ML estimates for materials that may not exist

ML-r2SCAN+U, with PBEsol+U's ε∞ run on copper(I) ferrite (CuFeO2) (R-3m) finished: static dielectric constant = 17.9
ML-r2SCAN, with HSE06's ε∞ run on MnB4O8 (C2/m) finished: static dielectric constant = 9.4
ML-r²SCAN run on Ba4SnO6 (R-3c) finished: static dielectric constant = 19.7
ML-r2SCAN and PBEsol+U run on Cu2MnGeS4 (Pmn21) finished: static dielectric constant = 10.6
ML-r²SCAN run on Hg2AlTiSi2O9F (P1) finished: static dielectric constant = 12.3
ML-r²SCAN run on HgS2 (Pa-3) finished: static dielectric constant = 19.5
ML-r2SCAN and r2SCAN+rVV10 run on LiCu3ZrSe4 (P-43m) finished: static dielectric constant = 7.6
ML-r²SCAN run on Ba3CrSe6 (Cmc2_1) finished: static dielectric constant = 13.1
ML-r2SCAN+rVV10 and HSE06 run on CaNb2F12 (P-1) finished: static dielectric constant = 5.72
ML-r2SCAN and r2SCAN+rVV10 run on CsLi2TlSiO4 (Ima2) finished: static dielectric constant = 11.4
ML-r²SCAN run on Mg4In2Cu2Te3S5 (I2_12_12_1) finished: static dielectric constant = 9.2
ML-r²SCAN run on Cu2SeO4 (C2/c) finished: static dielectric constant = 8.5
ML-r2SCAN+U and HSE06 run on BaNi2Sn2O7 (I4/mmm) finished: static dielectric constant = 16.6
ML-r²SCAN run on Ba2Hf7O16 (R-3) finished: static dielectric constant = 19.0
ML-r²SCAN run on Ca4NpN4 (C2/m) finished: static dielectric constant = 20.0
ML-r²SCAN run on AsV2O7 (P1) finished: static dielectric constant = 17.0